Task: estimate the ML-r2SCAN with HSE06 band edges result for Ge(100) contacted by Ru2Si (remark: this method failed a lab check).
Answer: n-type barrier height 0.62 eV

Task: estimate the ML-r2SCAN meta-GGA result for W2IrPt (space group Pmm2, #25).
Answer: predicted band gap 0.00 eV

Task: estimate the ML-r2SCAN meta-GGA result for Sr8Mg2Mn2NbB10 (space group P4/mmm, #123).
Answer: modulus of rigidity 32.2 GPa

Task: estimate the ML-r2SCAN+rVV10 with HSE06 band edges result for P63mc MgTe(11-20) on Fd-3m Ge(100), fit 2.
Answer: valence-band offset (film minus the substrate) -1.61 eV